Predictions of a model fitted to DFT for materials that may not exist:

formula	symmetry	system	theory	remark	result
CsIn2	No. 65	-	ML-r²SCAN	-	modulus of elasticity in shear 9 GPa
amorphous Si0.82Al0.12Sr0.06O1.88	-	-	ML-r²SCAN	a learned potential made the glass	zero-frequency dielectric constant 4.7
PuRh2	Fd-3m	-	ML-r²SCAN	-	modulus of elasticity in shear 57 GPa
cubic SiC2N4 (110) on top of cubic CdTe (110)	-	-	ML-r2SCAN+rVV10	this method failed a lab check	work of separation 0.3 J m-2
Ca3Rh2Zn3	Cmcm	(001) surface	ML-GGA-PBEsol	-	γ_surf 0.9 J m-2
Ga4InSb5	R3m	Ga vacancy, in the growth that favours it most	ML-r2SCAN+rVV10 with HSE06 band edges	further charges may be stable	defect formation energy with EF halfway between the VBM and CBM 1.5 eV
FeGeIrRh (001) surface	No. 119	-	ML-r²SCAN	-	E_vac − EF 4.5 eV
ZnVMoO4	Imma	-	ML-r2SCAN+U	without LO-TO splitting	highest-frequency Γ mode without LO–TO splitting 645 1/cm
Cd (0001)/InTaO4 (−111)	-	-	ML-r2SCAN+rVV10 with HSE06 band edges	-	Ec − EF at the interface 1.8 eV
Al0.1875Ga0.8125N–In0.125Al0.3125Ga0.5625N heterointerface (substrate: GaN(10−10))	-	-	ML-HSE06 + spin-orbit coupling	this method failed a lab check	band offset VBM(Al0.1875Ga0.8125N) − VBM(In0.125Al0.3125Ga0.5625N) 0.0 eV
Cu9Zr	No. 12	-	ML-r²SCAN	-	predicted E_gap 0.0 eV
Cd2SeTe (001)–TaNi2 interface	-	-	ML-r²SCAN	-	interfacial energy γ 1.1 J m-2
PbY2PtO5	P4/mbm	interstitial O, in the growth that favours it most	ML-r2SCAN with HSE06 band edges	further charges may be stable	defect formation energy with EF halfway between the VBM and CBM 0.6 eV
AsBi2SY4	No. 10	-	ML-r²SCAN	-	incompressibility 71 GPa
Be4CoNb5Si8	No. 189	-	ML-r²SCAN	-	plasma energy 2.6 eV
ordered CuGaSe0.5S1.5	No. 5	Br_{Se}, Δμ at the growth limit of lowest defect ΔHf	ML-r2SCAN with HSE06 band edges	further charges may be stable	defect formation energy with EF halfway between the VBM and CBM 1.0 eV
BiGaWO6	P-31c	-	ML-HSE	-	predicted E_gap 2.4 eV
La2Sn3Sb9Pd39	Amm2	(111) surface	ML-BEEF-vdW, on RPBE's structures	-	H adsorption energy (BEEF-vdW) -0.4 eV
Al3Cu6Ga4Gd2 (100) surface	No. 107	-	ML-r²SCAN	-	ΔE_ads(H2O) at the r²SCAN level -0.8 eV
AlGa2N3	No. 36	V_{Ga}	ML-HSE	further charges may be stable	(+/0) charge transition level above the VBM 1.4 eV
Mn3Ir	Pm-3m	Ir and Mn on each other's sites, charge: 0	ML-r²SCAN	-	energy cost of swapping two nearby atoms 0.9 eV
ClLuO4W	No. 15	pair of W_Lu and Lu_W antisite defects, charge: 0	ML-r2SCAN+U	-	energy cost of swapping two nearby atoms 5.1 eV
ordered Ba0.6Sr0.4Li3CuTe3	No. 11	-	ML-r2SCAN+rVV10	-	mh 0.6 mₑ
AcBeBrGe	No. 156	-	ML-r²SCAN	-	mh 0.8 mₑ